crystal; method; remark; result
film of cubic K₂Pt(111) on monoclinic ZnSiO₃(100); ML-r²SCAN+rVV10 with HSE06 band edges; -; valence band offset (K₂Pt relative to ZnSiO₃) 2.64 eV
P4/ncc Sr3SiO5(101) on P4mm BaTiO3(110); ML-r²SCAN+rVV10 with HSE06 band edges; -; valence band offset (Sr₃SiO₅ relative to BaTiO₃) 0.30 eV
Fd-3m ZnAl2S4(110) on F-43m ScNiSb(110); ML-r²SCAN+rVV10 with HSE06 band edges; -; valence band offset (ZnAl₂S₄ relative to ScNiSb) -2.38 eV
film of rhombohedral RbErS₂(101̄4) on half-Heusler LiAlSi(110); ML-r²SCAN+rVV10 with HSE06 band edges; 4f levels left out; valence band offset (RbErS₂ relative to LiAlSi) -2.35 eV
film of perovskite GdScO₃(001) on cubic ScN(100); ML-r²SCAN+rVV10 with HSE06 band edges; 4f levels left out; valence band offset (GdScO₃ relative to ScN) -2.36 eV
film of chalcopyrite AgGaTe₂(101) on cubic Ge(100); ML-r²SCAN+rVV10 with HSE06 band edges; -; valence band offset (AgGaTe₂ relative to Ge) -0.59 eV
film of trigonal Pr₂O₂S(011̄1) on orthorhombic GeF₂(101); ML-r²SCAN+rVV10 with HSE06 band edges; 4f levels left out; valence band offset (Pr₂O₂S relative to GeF₂) 0.75 eV
film of orthorhombic LaFeO₃(100) on perovskite LaRhO₃(100); ML-r²SCAN+rVV10 with HSE06 band edges; -; valence band offset (LaFeO₃ relative to LaRhO₃) -0.71 eV
Cmcm Ta3N5(001) on P-3m1 La2O2Se(0001); ML-r²SCAN+rVV10 with HSE06 band edges; -; valence band offset (Ta₃N₅ relative to La₂O₂Se) -0.18 eV
film of cubic Rb₂SnCl₆(100) on orthorhombic Sr₂Ge(010); ML-r²SCAN+rVV10 with HSE06 band edges; -; valence band offset (Rb₂SnCl₆ relative to Sr₂Ge) -3.52 eV
film of cubic LiCl(100) on cubic GaN(110); ML-r²SCAN+rVV10 with HSE06 band edges; -; valence band offset (LiCl relative to GaN) -1.93 eV
film of cubic SrO(100) on scheelite-type HfGeO₄(001); ML-r²SCAN+rVV10 with HSE06 band edges; -; valence band offset (SrO relative to HfGeO₄) 1.61 eV
film of tetragonal PrOI(001) on tetragonal ZnSnAs₂(100); ML-r²SCAN+rVV10 with HSE06 band edges; 4f levels left out; valence band offset (PrOI relative to ZnSnAs₂) -2.02 eV
Pa-3 MgSe2(100) on P42/mnm GeO2(100), fit 3; ML-r²SCAN+rVV10 with HSE06 band edges; -; valence band offset (MgSe₂ relative to GeO₂) 3.02 eV
Fm-3m SrO(100) on P43212 ZnP2(001), fit 2; ML-r²SCAN+rVV10 with HSE06 band edges; -; valence band offset (SrO relative to ZnP₂) -1.49 eV
film of orthorhombic AlTaO₄(001) on tetragonal CuInSe₂(101); ML-r²SCAN+rVV10 with HSE06 band edges; -; valence band offset (AlTaO₄ relative to CuInSe₂) -3.53 eV